# Values estimated by a neural network for known or invented materials (not calculations)

With ML-DFT (r2SCAN), we obtain for Ti3HfO6 [Cc] an estimated electronic band gap of 0.09 eV.
Calculations on rhombohedral Rh2ZnLi4 [R-3m, rhombohedral] with ML-DFT (r2SCAN) yield a shear modulus G of 25.1 GPa.
Calculations on triclinic Pt3Co6Ga2V2Cs6S17 [P-1, triclinic] with ML-DFT (r2SCAN) yield a conduction-band effective mass of 10.8 m_0.
With ML-r2SCAN+rVV10 with HSE06 band edges, we obtain for WO3(001) with a NiAl(110) overlayer a Schottky barrier to the conduction band of 0.07 eV.